Rough figures, taken from calculations and perturbed at random.

The approximate r2SCAN meta-GGA result for the CBO (Si0.5Ge0.5 relative to Ge) of the Si0.5Ge0.5-on-Ge(001) heterojunction (remark: the alloy is an ordered stand-in) is -0.2 eV.
Next is the MoSi2N4/PtSe2 vdW heterojunction, where approximate r²SCAN+rVV10 with HSE06 band edges puts the CBO (MoSi2N4 relative to PtSe2) at 0.35 eV.
Evaluating the VBO (BaNiF6 relative to BaAu2P4) for orthorhombic BaAu2P4(001) with a rhombohedral BaNiF6(11-20) overlayer with approximate r²SCAN+rVV10 with HSE06 band edges gives about -3.02 eV.
Property: migration barrier in all three dimensions; system: diffusion of interstitial oxygen in Mo (Im-3m, bcc); approximate r2SCAN meta-GGA value: about 0.33 eV.
For ruthenium-vacancy-assisted migration of ruthenium-site chromium in Ru (P63/mmc, hcp), the vacancy–solute binding energy (positive values indicate attraction) expected from approximate r2SCAN meta-GGA is about -0.02 eV.
What does approximate r2SCAN meta-GGA give for the (0/+) defect level above the top of the valence band of the carbon-boron pair (C(Si)–B(Si)) in quartz (SiO2) (P3221) (remark: the host may rearrange around B_Si–C_Si(+1))? about -0.10 eV.
The approximate r²SCAN+rVV10 with HSE06 band edges number for the VBO (Sr3GeO relative to HfZrO4) of triclinic HfZrO4(001) [baddeleyite (001)] with an orthorhombic Sr3GeO(010) overlayer is about 5.16 eV.
Based on approximate r²SCAN+rVV10 with HSE06 band edges, the CBO (La2O3 relative to Cu2ZnGeS4) for tetragonal Cu2ZnGeS4(001) with a trigonal La2O3(01-11) overlayer is estimated at about 1.63 eV.
Approximate HSE06 hybrid DFT | the oxygen-antimony pair (O(i)–Sb(Si)) in diamond cubic Si | association energy (neutral pair from neutral constituents, > 0 is attractive) | about 0.38 eV
Question: For Cmcm InI(001) on P63/mmc MoTe2(0001), what is the VBO (InI relative to MoTe2) in approximate r²SCAN+rVV10 with HSE06 band edges? Answer: 0.5 eV.
Within the approximate r²SCAN (VASP, relaxed) approximation, the dopant segregation energy referenced to the bulk for the S-doped a-Ti0.50Si0.50/Si contact (wide sample 8, dopant on Si site 15 in the film, next to 6 Ti + 2 Si) takes the value -2.06 eV.
The bulk-to-interface segregation energy ΔE_seg (GaAs bulk reference) that approximate HSE06 hybrid DFT assigns to substitutional Te on the As site at the Al0.5Ga0.5As/GaAs(001) interface (1.56×10¹⁴ per cm²) is 0.0 eV.
Next is AlP0.8125Sb0.1875/In0.0625Al0.6875Ga0.25P on GaP(001), where approximate HSE06 + SOC puts the CBO (In0.0625Al0.6875Ga0.25P relative to AlP0.8125Sb0.1875) at 0.01 eV.
Here the association energy (neutral pair from neutral constituents, > 0 is attractive) for the tin-gold pair (Sn(Si)–Au(Si)) in c-Si is given by approximate HSE06 hybrid DFT as 0.3 eV.
Next is the antimony-antimony pair (Sb(Si)–Sb(Si)) in diamond cubic Si, where approximate HSE06 hybrid DFT puts the association energy (Sb(Si)[+] + Sb(Si)[+] + 2 e⁻ ⇌ (Sb(Si)-Sb(Si))[0], > 0 is attractive) at about -0.05 eV.
Property: (4-/2-) defect level above the top of the valence band; system: the yttrium-gallium pair (Y(Zr)–Ga(Hf)) in HfZrO4 (Pc, an ordered alloy) (remark: Ga_Hf–Y_Zr(-4) can rearrange into a lower defect; some electrons of Ga_Hf–Y_Zr(-4) may be the host's own; the host may rearrange around Ga_Hf–Y_Zr(-4)); approximate HSE06 hybrid DFT value: 6.18 eV.
Modelling the vacancy-nitrogen pair (V(O)–N(O)) in alpha-Al2O3 (R-3c) with approximate HSE06 hybrid DFT, one finds that the (3+/4+) defect level above the top of the valence band is 1.0 eV.
Using approximate r2SCAN meta-GGA, we find that the bulk-to-interface segregation energy ΔE_seg (In0.5Ga0.5As bulk reference) for Te in place of As at the interface of In0.5Al0.5As on In0.5Ga0.5As(001) (0.72×10¹⁴ per cm²) is 0.2 eV.
